Surrogate-model predictions for possibly hypothetical materials (not first-principles results)

* PdYPt₂ intermetallic in Amm2, No. 38: ML-r²SCAN reflectance (dip in reflectance) 49.1 %
* YCa₃Ga₈ intermetallic in R3m, No. 160: ML-r²SCAN interband ε2 (1.25 eV) 27.0
* Ta₁₂Ir₄S₂₁O₃ in Pm, No. 6: ML-r²SCAN reflectance (650 nm) 34.9 %
* CsTl₂SeF in P2₁/m, No. 11: ML-r2SCAN+rVV10 shifted to the HSE06 gap efficiency of an ideal solar cell 0.5 μm thick by direct absorption 23.6 %
* barium calcium scandium oxide (Ba₂CaSc₆O₁₂) in R3̄c, No. 167, (101̄10) face: ML-r²SCAN estimated gap at face 3.29 eV
* LiSn(HAsO4)(AsO4) in Pc: ML-r2SCAN+U density 4.33 g/cm³
* Hf4Ni7Si in P-3m1: ML-r²SCAN lead of parallel spins over the best other order 0 meV per magnetic atom
* NaLi₂CeBi₂ intermetallic in P3̄m1, No. 164: ML-HSE06 estimated least direct gap 1.15 eV